| formula | space group | case | functional | remark | result |
|---|---|---|---|---|---|
| a-Ca₃₆Ge₁₇Se₃₆S₁₁ | - | - | ML-r2SCAN+rVV10 | a learned potential made the glass | density ρ 3.81 g/cc |
| La4PdPt2 | I4/mmm | - | ML-r2SCAN | - | estimated band-gap energy 0.00 eV |
| amorphous Fe₂₉Hf₂₇Ga₁₂C₃₂ alloy | - | - | ML-r2SCAN | a learned potential made the glass | density ρ 9.91 g/cc |
| Tl3AgI7 | Cm | - | ML-r2SCAN | - | average electron effective mass 2.12 m_0 |
| As(0001)/Zn₂SnO₄(011) [spinel (111)] interface, lattice match 2 | - | - | ML-r2SCAN+rVV10 with HSE06 band edges | this method failed a lab check | ΦBn 0.36 eV |
| Mg(SeH)2·H2Se | P1 | - | ML-r2SCAN | - | elastic shear modulus 5.1 GPa |
| Y5ZrSbO12 | P1 | - | ML-r2SCAN | - | estimated band-gap energy 4.04 eV |
| monoclinic GeSi₈As₇ | #10 | As-on-Si antisite | ML-HSE06 | further charges may be stable | acceptor level (0/−) above Ev 1.13 eV |
| tetragonal GaZnFeNb | #119 | - | ML-r2SCAN | - | Drude plasma frequency 2.24 eV |
| In₀.₅Al₀.₅As₀.₈₁₂₅P₀.₁₈₇₅/AlAsSb (18.75% Sb) heterojunction (substrate: GaSb(110)) | - | - | ML-HSE06+SOC | this method failed a lab check | valence-band offset (first layer minus the second layer) -0.10 eV |
| orthorhombic Ba₂YC₂O₆F₃ | #60 | Zr-on-Y substitution | ML-r2SCAN with HSE06 band edges | further charges may be stable | donor level (+/0) above Ev 5.31 eV |
| monoclinic MnSiO₃ | #13 | (001)-oriented surface, from the bulk band edges | ML-HSE06 | - | VBM depth below vacuum 6.86 eV |
| a-Ge₁₇As₁₃Te₄Se₆₆ | - | - | ML-r2SCAN+rVV10 | a learned potential made the glass | E 13.9 GPa |
| orthorhombic SnMgP₁₄ | #62 | - | ML-r2SCAN | - | effective mass (holes) 1.53 m_0 |
| ML α-In₂Se₃ (tetrahedral In down)/NiSi₂(110) | - | - | ML-r2SCAN+rVV10 with HSE06 band edges | this method failed a lab check | ΦBn 0.57 eV |
| monoclinic Co₂Zr₁₁H₆Se₁₂S₄ | #12 | (100)-oriented surface | ML-r2SCAN+rVV10 | - | E_vac − EF 4.50 eV |
| rhombohedral Ca₃GeSe₄ | #166 | (01-18)-oriented surface | ML-r2SCAN | - | surface energy per unit area 0.36 J m⁻² |
| orthorhombic BIn₂ | #74 | interchange of one In atom and one B atom, charge: 0 | ML-r2SCAN | - | antisite pair formation energy (nearby sites) 2.90 eV |
| BaAgSb(10-10) on BaHI(001) | - | - | ML-r2SCAN+rVV10 | this method failed a lab check | work of separation 0.28 J m⁻² |
| rhombohedral CuNiCo₂ | #160 | - | ML-r2SCAN, from the Fermi surface | - | average plasma frequency ωp 6.95 eV |
| NbC on BeTe(110) | - | - | ML-r2SCAN | - | interfacial energy per unit area (γ_int) 1.03 J m⁻² |
| orthorhombic InAl₂SbSe₆ | #62 | - | ML-r2SCAN+rVV10 | - | effective mass (holes) 2.01 m_0 |
| amorphous 40.7HfO₂·35.8ZnO·13In₂O₃·10.5Ga₂O₃ | - | - | ML-r2SCAN | a learned potential made the glass | static dielectric constant 15.9 |
| Na3Pd2Pb2Br3O13 | P213 | - | ML-r2SCAN | - | high-frequency dielectric constant 4.20 |
| monoclinic Mg₃Hg₈O₁₁ | #9 | - | ML-G0W0 with spin-orbit coupling | - | estimated band-gap energy 2.15 eV |
| orthorhombic Mn₂VTi | #63 | (011)-oriented surface | an ML model of the study of adsorption in HSE06+D4 (starting from r2SCAN's structures) | - | H adsorption energy (HSE06+D4) -1.03 eV |
| BaSO₄(001)–Au(001) interface | - | - | ML-r2SCAN+rVV10 with HSE06 band edges | - | ΦBn 4.77 eV |
| interface between PtSn₄ and Si(110), with segregated Li | - | - | ML-r2SCAN with HSE06 band edges | this method failed a lab check | ΦBn 0.58 eV |
| amorphous 61La₂O₃·25P₂O₅·14Y₂O₃ | - | - | ML-r2SCAN | a learned potential made the glass | static dielectric constant 18.6 |
| rhombohedral GaMn₃Y₂ | #166 | - | ML-r2SCAN | - | Drude plasma frequency 2.38 eV |
| trigonal InP | #147 | (01-11)-oriented surface | ML-r2SCAN+rVV10 | - | VBM depth below vacuum 5.28 eV |
| orthorhombic Al₂B₃O₈H | #62 | - | ML-HSE06 | - | estimated band-gap energy 7.27 eV |